ML estimates for real and hypothetical materials.

| compound | symmetry | case | method | remark | result |
|---|---|---|---|---|---|
| Sr0.5Pb0.5Zr0.25Ge0.75O3/PbTiO3 on LaInO3(001) | - | - | an ML model of a dielectric-dependent hybrid+SOC | this method failed a lab check | ΔEc (PbTiO3 relative to Sr0.5Pb0.5Zr0.25Ge0.75O3) -0.68 eV |
| Pd3Al deposited on a-ZrO2, with 7 O/nm² at the interface | - | - | ML-r²SCAN | a learned potential made the glass; this method failed a lab check | effective work function of the metal on the dielectric 5.41 eV |
| orthorhombic Cu2GaMg2 | Immm | - | ML-r²SCAN | - | elastic shear modulus 39.1 GPa |
| hexagonal ErInO3 (10-10) surface | - | - | ML-r²SCAN | - | surface formation energy 1.23 J/m2 |
| Bi2MoO6(100) (Pca21)/WO3(001) (P4/nmm) heterojunction | - | - | ML-r²SCAN+rVV10 with HSE06 band edges | - | ΔEv (Bi2MoO6 relative to WO3) 0.51 eV |
| non-crystalline 58.2MgO-24.1Ga2O3-17.7La2O3 (mol%) | - | - | an ML model of a learned potential | - | mass density ρm 4.52 g/cc |
| rhombohedral AgBiSe2 | R-3m | Bi_Ag center | ML-HSE | further charges may be stable | donor level (0/+) above Ev 0.73 eV |
| tetragonal BiInS9Sc4 | P4/nmm | - | ML-HSE06+D3 | - | predicted VBM–CBM gap 1.57 eV |
| monoclinic GeO6TiW | Cc | O diffusion via vacancies, ion charge: -2, path: the easiest | ML-HSE06 on a learned potential's paths | - | activation energy for migration 1.03 eV |
| Zn4In2Co16Ni | P2/m | (001) surface | ML-r²SCAN | - | r2SCAN-calculated adsorption energy E_ads for HCOO -1.42 eV |
| tetragonal Ca2Ge2Sn | P4/mbm | Ge_Sn + Sn_Ge antisite pair, charge: 0 | ML-r²SCAN | - | close anti-site pair energy 0.30 eV |
| rhombohedral PrRbS2 | R-3m | evaluated at temperature T = 300 K | ML-r²SCAN | - | lattice thermal conductivity without isotope scattering 3.5 W m-1 K-1 |